{"compound": "YInO3/Ba0.5Sr0.5TiO3 heterojunction, (001) orientation, at the in-plane lattice constant of SrTiO3", "method": "an ML model of a dielectric-dependent hybrid + spin-orbit coupling", "remark": "this method failed a lab check", "valence band lineup (YInO3 measured from Ba0.5Sr0.5TiO3) [eV]": -0.12}
{"compound": "SrTiO3/KTa0.25Sb0.75O3 heterojunction, (001) orientation, at the in-plane lattice constant of PrScO3", "method": "an ML model of a dielectric-dependent hybrid + spin-orbit coupling", "remark": "this method failed a lab check", "valence band lineup (SrTiO3 measured from KTa0.25Sb0.75O3) [eV]": 0.69}
{"compound": "K0.5Na0.5TaO3/La0.5Y0.5ScO3 on SrTiO3(001)", "method": "an ML model of a dielectric-dependent hybrid + spin-orbit coupling", "remark": "this method failed a lab check", "valence band lineup (K0.5Na0.5TaO3 measured from La0.5Y0.5ScO3) [eV]": -0.27}
{"compound": "Sr0.5Pb0.5TiO3/AgSbO3 heterojunction, (001) orientation, at the in-plane lattice constant of LaAlO3", "method": "an ML model of a dielectric-dependent hybrid + spin-orbit coupling", "remark": "this method failed a lab check", "valence band lineup (Sr0.5Pb0.5TiO3 measured from AgSbO3) [eV]": 0.67}
{"compound": "β-Al1.25Ga0.75O3/β-Ga2O3 on β-Ga2O3(−201)", "method": "an ML model of a dielectric-dependent hybrid + spin-orbit coupling", "remark": "this method failed a lab check", "valence band lineup (β-Al1.25Ga0.75O3 measured from β-Ga2O3) [eV]": -0.26}
{"compound": "β-Al0.25In0.5Ga1.25O3/β-Al0.25Ga1.75O3 on β-Al1.25In0.25Ga0.5O3(−201)", "method": "an ML model of a dielectric-dependent hybrid + spin-orbit coupling", "remark": "this method failed a lab check", "valence band lineup (β-Al0.25In0.5Ga1.25O3 measured from β-Al0.25Ga1.75O3) [eV]": 0.43}
{"compound": "β-Al0.75Ga1.25O3/β-Al1.5In0.5O3 on β-Ga2O3(001)", "method": "an ML model of a dielectric-dependent hybrid + spin-orbit coupling", "remark": "this method failed a lab check", "valence band lineup (β-Al0.75Ga1.25O3 measured from β-Al1.5In0.5O3) [eV]": 0.21}
{"compound": "Ba0.5Pb0.5HfO3/La0.5Y0.5ScO3 heterojunction, (001) orientation, at the in-plane lattice constant of KTaO3", "method": "an ML model of a dielectric-dependent hybrid + spin-orbit coupling", "remark": "this method failed a lab check", "valence band lineup (Ba0.5Pb0.5HfO3 measured from La0.5Y0.5ScO3) [eV]": 0.46}
{"compound": "PbHfO3/Ba0.5Ca0.5ZrO3 heterojunction, (001) orientation, at the in-plane lattice constant of BaSnO3", "method": "an ML model of a dielectric-dependent hybrid + spin-orbit coupling", "remark": "this method failed a lab check", "valence band lineup (PbHfO3 measured from Ba0.5Ca0.5ZrO3) [eV]": 1.16}
{"compound": "LaYO3/PbTiO3 heterojunction, (001) orientation, at the in-plane lattice constant of AgNbO3", "method": "an ML model of a dielectric-dependent hybrid + spin-orbit coupling", "remark": "this method failed a lab check", "valence band lineup (LaYO3 measured from PbTiO3) [eV]": -1.04}
{"compound": "Na0.5Ag0.5TaO3/BiAl0.25Sc0.75O3 heterojunction, (001) orientation, at the in-plane lattice constant of Sr0.5Pb0.5TiO3", "method": "an ML model of a dielectric-dependent hybrid + spin-orbit coupling", "remark": "this method failed a lab check", "valence band lineup (Na0.5Ag0.5TaO3 measured from BiAl0.25Sc0.75O3) [eV]": -0.48}
{"compound": "β-Al1.25In0.25Ga0.5O3/β-Al0.75Ga1.25O3 on β-AlGaO3(010)", "method": "an ML model of a dielectric-dependent hybrid + spin-orbit coupling", "remark": "this method failed a lab check", "valence band lineup (β-Al1.25In0.25Ga0.5O3 measured from β-Al0.75Ga1.25O3) [eV]": -0.15}
{"compound": "β-AlIn0.5Ga0.5O3/β-Al0.75In0.5Ga0.75O3 on β-Ga2O3(010)", "method": "an ML model of a dielectric-dependent hybrid + spin-orbit coupling", "remark": "this method failed a lab check", "valence band lineup (β-AlIn0.5Ga0.5O3 measured from β-Al0.75In0.5Ga0.75O3) [eV]": -0.09}
{"compound": "β-Al0.75Ga1.25O3/β-Al1.5Ga0.5O3 heterojunction, (−201) orientation, at the in-plane lattice constant of β-Al0.25Ga1.75O3", "method": "an ML model of a dielectric-dependent hybrid + spin-orbit coupling", "remark": "this method failed a lab check", "valence band lineup (β-Al0.75Ga1.25O3 measured from β-Al1.5Ga0.5O3) [eV]": 0.26}
{"compound": "Ba0.5Sr0.5Zr0.25Sn0.75O3/CaTiO3 heterojunction, (001) orientation, at the in-plane lattice constant of SrTiO3", "method": "an ML model of a dielectric-dependent hybrid + spin-orbit coupling", "remark": "this method failed a lab check", "valence band lineup (Ba0.5Sr0.5Zr0.25Sn0.75O3 measured from CaTiO3) [eV]": -0.68}
{"compound": "Ca0.5Pb0.5TiO3/LaScO3 heterojunction, (001) orientation, at the in-plane lattice constant of LaScO3", "method": "an ML model of a dielectric-dependent hybrid + spin-orbit coupling", "remark": "this method failed a lab check", "valence band lineup (Ca0.5Pb0.5TiO3 measured from LaScO3) [eV]": 1.21}
{"compound": "β-Al0.25In0.5Ga1.25O3/β-Al0.25Ga1.75O3 on β-Ga2O3(−201)", "method": "an ML model of a dielectric-dependent hybrid + spin-orbit coupling", "remark": "this method failed a lab check", "valence band lineup (β-Al0.25In0.5Ga1.25O3 measured from β-Al0.25Ga1.75O3) [eV]": 0.38}
{"compound": "BaSnO3/LaAl0.5Lu0.5O3 heterojunction, (001) orientation, at the in-plane lattice constant of PbZr0.5Hf0.5O3", "method": "an ML model of a dielectric-dependent hybrid + spin-orbit coupling", "remark": "this method failed a lab check", "valence band lineup (BaSnO3 measured from LaAl0.5Lu0.5O3) [eV]": -0.76}
{"compound": "BaTiO3/Ba0.5Sr0.5TiO3 on SrTiO3(001)", "method": "an ML model of a dielectric-dependent hybrid + spin-orbit coupling", "remark": "this method failed a lab check", "valence band lineup (BaTiO3 measured from Ba0.5Sr0.5TiO3) [eV]": 0.06}
{"compound": "BaTi0.5Ge0.5O3/KTa0.25Nb0.75O3 heterojunction, (001) orientation, at the in-plane lattice constant of NdScO3", "method": "an ML model of a dielectric-dependent hybrid + spin-orbit coupling", "remark": "this method failed a lab check", "valence band lineup (BaTi0.5Ge0.5O3 measured from KTa0.25Nb0.75O3) [eV]": 0.09}
{"compound": "SrSn0.75Ge0.25O3/Ba0.5Pb0.5Hf0.5Ti0.5O3 on PbGeO3(001)", "method": "an ML model of a dielectric-dependent hybrid + spin-orbit coupling", "remark": "this method failed a lab check", "valence band lineup (SrSn0.75Ge0.25O3 measured from Ba0.5Pb0.5Hf0.5Ti0.5O3) [eV]": -1.32}
{"compound": "PbSnO3/BaTiO3 heterojunction, (001) orientation, at the in-plane lattice constant of SrTiO3", "method": "an ML model of a dielectric-dependent hybrid + spin-orbit coupling", "remark": "this method failed a lab check", "valence band lineup (PbSnO3 measured from BaTiO3) [eV]": 0.27}
{"compound": "CaSn0.75Ge0.25O3/LaAl0.5In0.5O3 heterojunction, (001) orientation, at the in-plane lattice constant of KTaO3", "method": "an ML model of a dielectric-dependent hybrid + spin-orbit coupling", "remark": "this method failed a lab check", "valence band lineup (CaSn0.75Ge0.25O3 measured from LaAl0.5In0.5O3) [eV]": -0.53}
{"compound": "PbHfO3/KNbO3 heterojunction, (001) orientation, at the in-plane lattice constant of Ba0.5Pb0.5HfO3", "method": "an ML model of a dielectric-dependent hybrid + spin-orbit coupling", "remark": "this method failed a lab check", "valence band lineup (PbHfO3 measured from KNbO3) [eV]": 0.40}
{"compound": "KTaO3/Ba0.5Sr0.5TiO3 heterojunction, (001) orientation, at the in-plane lattice constant of Ba0.5Pb0.5TiO3", "method": "an ML model of a dielectric-dependent hybrid + spin-orbit coupling", "remark": "this method failed a lab check", "valence band lineup (KTaO3 measured from Ba0.5Sr0.5TiO3) [eV]": -0.44}
{"compound": "LaAl0.5Lu0.5O3/SrSn0.25Ti0.75O3 heterojunction, (001) orientation, at the in-plane lattice constant of Ba0.5Pb0.5HfO3", "method": "an ML model of a dielectric-dependent hybrid + spin-orbit coupling", "remark": "this method failed a lab check", "valence band lineup (LaAl0.5Lu0.5O3 measured from SrSn0.25Ti0.75O3) [eV]": 0.01}
{"compound": "K0.5Na0.5TaO3/SrTiO3 heterojunction, (001) orientation, at the in-plane lattice constant of BaSnO3", "method": "an ML model of a dielectric-dependent hybrid + spin-orbit coupling", "remark": "this method failed a lab check", "valence band lineup (K0.5Na0.5TaO3 measured from SrTiO3) [eV]": -0.30}
{"compound": "β-In0.5Ga1.5O3/β-Al1.25In0.5Ga0.25O3 heterojunction, (001) orientation, at the in-plane lattice constant of β-Al1.5In0.25Ga0.25O3", "method": "an ML model of a dielectric-dependent hybrid + spin-orbit coupling", "remark": "this method failed a lab check", "valence band lineup (β-In0.5Ga1.5O3 measured from β-Al1.25In0.5Ga0.25O3) [eV]": 0.25}
{"compound": "β-Al1.25In0.25Ga0.5O3/β-In0.25Ga1.75O3 heterojunction, (010) orientation, at the in-plane lattice constant of β-Al1.25In0.5Ga0.25O3", "method": "an ML model of a dielectric-dependent hybrid + spin-orbit coupling", "remark": "this method failed a lab check", "valence band lineup (β-Al1.25In0.25Ga0.5O3 measured from β-In0.25Ga1.75O3) [eV]": -0.12}
{"compound": "AgNbO3/KTaO3 heterojunction, (001) orientation, at the in-plane lattice constant of CaTiO3", "method": "an ML model of a dielectric-dependent hybrid + spin-orbit coupling", "remark": "this method failed a lab check", "valence band lineup (AgNbO3 measured from KTaO3) [eV]": 1.33}
{"compound": "YScO3/LaAl0.5Sc0.5O3 heterojunction, (001) orientation, at the in-plane lattice constant of LaGaO3", "method": "an ML model of a dielectric-dependent hybrid + spin-orbit coupling", "remark": "this method failed a lab check", "valence band lineup (YScO3 measured from LaAl0.5Sc0.5O3) [eV]": 0.03}
{"compound": "LaAl0.5Sc0.5O3/LaAl0.25In0.75O3 heterojunction, (001) orientation, at the in-plane lattice constant of BaSn0.25Ti0.75O3", "method": "an ML model of a dielectric-dependent hybrid + spin-orbit coupling", "remark": "this method failed a lab check", "valence band lineup (LaAl0.5Sc0.5O3 measured from LaAl0.25In0.75O3) [eV]": -0.17}